Machine-learning estimates for materials that may not exist (not calculations):

| formula | symmetry | system | method | remark | result |
|---|---|---|---|---|---|
| yttrium scandate–silver tantalate heterointerface, coherently strained to (001)-oriented NaTaO3 | - | - | an ML model of a dielectric-dependent hybrid + SOC | this method failed a lab check | conduction band discontinuity ΔE_c (positive if higher in AgTaO3) -2.97 eV |
| In0.24Ga0.05Te0.71 glass | - | - | ML-r²SCAN+rVV10 | a learned potential made the glass | gravimetric density 5.68 g/cc |
| amorphous Zn50Al27Sn18Ga5 oxide | - | - | ML-r²SCAN+rVV10 | a learned potential made the glass | gravimetric density 5.15 g/cc |
| titanium aluminide (101) on tetragonal zirconia-structured hafnium oxide (101) | - | - | ML-r²SCAN+rVV10 | this method failed a lab check | work of separation 1.66 J m⁻² |
| (100) La2LiS3 surface | Pnma, #62 | - | ML-r²SCAN+D4 | - | WF 2.78 eV |
| (10-12) GaSc3O surface | P6_3/mmc, #194 | - | ML-RPBE | - | E_ad of O using RPBE -3.53 eV |
| AlB2O4F | P3_2, #145 | Be_B | ML-r²SCAN with HSE06 band edges | further charges may be stable | ε(0/1-) − E_v 2.29 eV |
| MgSe0.9375Te0.0625–In0.625Al0.375As heterointerface, coherently strained to (001)-oriented ZnTe | - | - | ML-HSE06 + SOC | this method failed a lab check | conduction band discontinuity ΔE_c (positive if higher in In0.625Al0.375As) -0.78 eV |
| cubic calcium (111) grown on cubic barium stannate (110), coincidence cell 2 | - | - | ML-r²SCAN+rVV10 | this method failed a lab check | work of separation 3.48 J m⁻² |
| CdBi2O4 | C2/m, #12 | - | ML-r2SCAN | - | rigidity modulus 22.4 GPa |
| Zr3Ni on amorphous SiO2 | - | - | ML-r2SCAN | a learned potential made the glass; this method failed a lab check | effective work function of the metal on the dielectric 3.61 eV |
| Ba3Mo2O9 | R-3c | interstitial O | ML-r²SCAN with HSE06 band edges | further charges may be stable | ε(1+/0) − E_v 1.29 eV |
| (010) TiKN3 surface | P-1, #2 | from the bulk band edges | ML-r²SCAN+U+rVV10 | - | ionization potential 2.63 eV |
| ScCuSrSe2S | Cmcm, #63 | Cr_Sc | ML-r²SCAN with HSE06 band edges | further charges may be stable | ε(0/1-) − E_v 1.11 eV |
| CaHfZn4O7 | P-1 | - | ML-r2SCAN | - | static k value 12.7 |
| PdIn8Mg3Ba | P4_2/nmc, #137 | - | ML-r2SCAN | - | rigidity modulus 18.9 GPa |
| Nb2TiB4 | Immm, #71 | - | ML-r2SCAN | - | B_0 271 GPa |
| PbZr0.75Sn0.25O3–strontium hafnate heterointerface, coherently strained to (001)-oriented SrHf0.5Ti0.5O3 | - | - | an ML model of a dielectric-dependent hybrid + SOC | this method failed a lab check | conduction band discontinuity ΔE_c (positive if higher in SrHfO3) 2.06 eV |
| TiBa6Si3O14 | Pc, #7 | - | ML-r2SCAN | - | static k value 14.1 |
| Th3Ba8Se9S5 | Cmmm, #65 | - | ML-r²SCAN+rVV10 | - | ΔH_f -2.34 eV/atom |
| Zr6Cu3Ni3Ge8Ir3 | F-43m, #216 | - | ML-HSE06 | - | estimated band gap E_g 0.16 eV |
| Au3In contact to zinc oxide (000-1) | - | - | ML-r²SCAN with HSE06 band edges | this method failed a lab check | Schottky barrier Φ_n 0.41 eV |
| Os3V/a-ZrO2 interface | - | - | ML-r2SCAN | a learned potential made the glass; this method failed a lab check | effective work function of the metal on the dielectric 4.37 eV |
| Ba2OTe | P4/nmm | C on O's site | ML-HSE06 | further charges may be stable | ε(1+/0) − E_v 1.62 eV |